Crystal  Space group  System  Functional  Remark  Result
Ba5PN5  C2/m, monoclinic  -  ML-r2SCAN meta-GGA  -  G-modulus 18.7 GPa
Li2PtTeO6  Pnn2, orthorhombic  O vacancy  ML-DD-RSH-CAM  further charges may be stable  E(-/0) - E_VBM 3.57 eV
NaP  P212121, orthorhombic  S at the P position  ML-DD-RSH-CAM  further charges may be stable  E(-/0) - E_VBM 1.09 eV
PbFCl-type LaSF(101)/hexagonal MoSe2(0001) stack  -  -  ML-r2SCAN+rVV10 with HSE06 band edges  -  band offset VBM(film) − VBM(substrate) -1.07 eV